Approximate values: calculated results with some random noise added.

For the trap level Et − Ev (6+/5+) for the N_O–Nb_Zr complex in monoclinic ZrO2 (No. 14) (remark: N_O–Nb_Zr(+6) may not be converged; N_O–Nb_Zr(+5) may not be converged), the approximate HSE value is 0.88 eV.
The approximate PBE0 result for the trap level Et − Ev (0/-) of Ga on Al's site next to N on O's site in θ-Al2O3 (C2/m) is 2.85 eV.
Note on C on O's site next to C on O's site in HfO2 (Pca21) (remark: C_O–C_O(+4) may not be converged; a level of C_O–C_O may be missing): trap level Et − Ev (4+/2+) with approximate HSE is about 2.51 eV.
For the Si_Hf–Ta_Hf complex in monoclinic ZrHfO4 (No. 7, compositionally ordered alloy) (remark: some electrons of Si_Hf–Ta_Hf(-2) may be the host's own), the approximate r²SCAN trap level Et − Ev (-/2-) is about 4.4 eV.
We report the approximate HSE trap level Et − Ev (7+/5+) for the C_O–Zr_In complex in bixbyite In2O3 (remark: C_O–Zr_In(+7) may not be converged; the host may rearrange around C_O–Zr_In(+5); C_O–Zr_In(+5) may not be converged) as about 1.1 eV.
Based on approximate r²SCAN, the trap level Et − Ev (+/0) for Be on Ga's site next to Li on Ga's site in β-Ga2O3 (C2/m) (remark: the host may rearrange around Be_Ga–Li_Ga(+1)) is estimated at about 0.1 eV.
Method: approximate PBE0; property: trap level Et − Ev (4+/2+); structure: Sn on Zn's site next to Sn on Zn's site in wurtzite ZnO (P63mc) (remark: Sn_Zn–Sn_Zn(+4) may not be converged); value: 1.8 eV.
For the Zr_Y–O_i complex in cubic Y2O3, the trap level Et − Ev (+/-) expected from approximate HSE is about 1.4 eV.
Question: For the Cl_O–Mg_Cu complex in cubic Cu2O (No. 224) (remark: Cl_O–Mg_Cu can rearrange into a lower defect), what is the trap level Et − Ev (2+/+) in approximate HSE? Answer: about 0.9 eV.
Result for the Sc_Al–Y_Al complex in wurtzite AlN, approximate PBE0 level, trap level Et − Ev (+/0): about 0.3 eV.
For the trap level Et − Ev (2+/+) of the Ga_Zr–Ta_Zr complex in monoclinic ZrO2 (No. 14) (remark: the host may rearrange around Ga_Zr–Ta_Zr(+2)), approximate PBE0 yields about 1.05 eV.
The approximate PBE0 prediction for the trap level Et − Ev (2+/+) of the Hf_In–N_O complex in c-In2O3 is about 2.00 eV.
Turning to the In_Hf–In_Hf complex in monoclinic HfO2, the approximate PBE0 trap level Et − Ev (0/2-) amounts to 1.8 eV.
Here the trap level Et − Ev (+/-) for Sc on Ga's site next to interstitial F in wurtzite GaN (P63mc) (remark: Sc_Ga–F_i(+1) can rearrange into a lower defect; Sc_Ga–F_i can rearrange into a lower defect; the host may rearrange around Sc_Ga–F_i(+1)) is given by approximate r²SCAN as about -0.67 eV.
We consider the Sn_Hf defect in monoclinic HfO2 (No. 14), for which the approximate HSE trap level Et − Ev (+/0) is about 0.1 eV.
Using approximate r²SCAN, we find that the trap level Et − Ev (-/2-) for the Cl_O–V_Al complex in alpha-Al2O3 (remark: Cl_O–v_Al can rearrange into a lower defect) is 1.9 eV.
For the trap level Et − Ev (2+/+) of the F_O–V_Ti complex in rutile TiO2 (No. 136) (remark: sensitive to the host's soft mode; F_O–v_Ti(+2) can rearrange into a lower defect; the host may rearrange around F_O–v_Ti(+2); a lower state of F_O–v_Ti(+2) may be missing; the host may rearrange around F_O–v_Ti(+1); F_O–v_Ti can rearrange into a lower defect), approximate HSE yields about 0.17 eV.
Density functional theory with approximate r²SCAN puts the trap level Et − Ev (3+/2+) for the As_Si–Cl_C complex in 4H-SiC at about 0.9 eV.
